Compound, Symmetry, Theory, Remark, Result
Cr6Ni2Sn3C5, Imm2, ML-DFT (r2SCAN), -, mean linear CTE at room temperature 9.7 10⁻⁶/K
BaGa, Cmmm, ML-DFT (r2SCAN), -, ħω_p 2.51 eV
Na2Ni3Cl8, R-3m, ML-hybrid DFT (HSE06), -, predicted band gap Eg 4.30 eV
NaYSe2, I212121, ML-hybrid DFT (HSE06), -, ion-clamped dielectric constant 5.38
"InP0.4375As0.5625/AlSb0.6875As0.3125, pseudomorphic on InP(001)", -, ML-HSE06 + spin-orbit coupling, this method failed a lab check, valence band lineup (first layer measured from the second layer) -0.30 eV
ZnGe2Br6, P-31m, ML-DFT (r2SCAN), -, formation energy from the elements -0.67 eV per atom
CaRuC2, P41, ML-DFT (r2SCAN), -, shear modulus 58 GPa
Y2(CN2)3, R-3c, ML-hybrid DFT (HSE06), -, ion-clamped dielectric constant 3.32
amorphous Ta70Y30 oxide, -, ML-r2SCAN with HSE06's shift, a learned potential made the glass; this method failed a lab check, predicted optical band gap Eg from the Tauc plot 4.82 eV
ML PtS2 in contact with AuAl2 (111), -, ML-r2SCAN+rVV10, -, energy per unit area to separate the interface into unrelaxed slabs 1.14 J/m^2
BAs3N, P312, ML-hybrid DFT (HSE06), -, low-frequency dielectric constant 8.7
Li7BiSe2, Immm, ML-DFT (r2SCAN), -, bulk modulus B0 31.2 GPa